Estimates from a network trained on simulations for known or invented materials (not first-principles results):

## hexagonal NaS7SiSm3 (space group P63), (10-10) slab
ML-r2SCAN results
remark: 4f levels left out
ionization potential: 5.20 eV

## SnI4 (space group P21/c), (010) surface
ML-r2SCAN+rVV10 results
ionization potential: 6.76 eV

## La6CrSn2S14 (space group P1), (010) surface
ML-r2SCAN results
ionization potential: 4.39 eV

## orthorhombic AlInSb2 (space group Pmc21), (110) slab
ML-r2SCAN+rVV10 results
ionization potential: 4.94 eV